Machine-learning estimates, not calculations

{"compound": "sinoite (disilicon dinitride oxide)", "system": "vacancy–zinc complex (V(Si)–Zn(Si))", "method": "ML-hybrid DFT (HSE06)", "pairing energy (neutral defects, isolated defects minus complex) [eV]": 2.28}
{"compound": "theta-aluminum oxide", "system": "vacancy–barium complex (V(O)–Ba(Al))", "method": "ML-hybrid DFT (HSE06)", "pairing energy (Ba(Al)^+ + V(O)^2+ ⇌ (Ba(Al)-V(O))^3+, isolated defects minus complex) [eV]": 1.21}
{"compound": "4H-SiC", "space_group": "P63mc", "system": "Ga on Si's site next to Sn on Si's site", "method": "ML-estimated hybrid DFT (HSE06)", "pairing energy (neutral defects, isolated defects minus complex) [eV]": 0}
{"compound": "rutile germania", "system": "tantalum–sulfur complex (Ta(Ge)–S(O))", "method": "ML-predicted hybrid DFT (HSE06)", "remark": "shallow levels aren't counted", "(5+/3+) transition level below the conduction band [eV]": 3.45}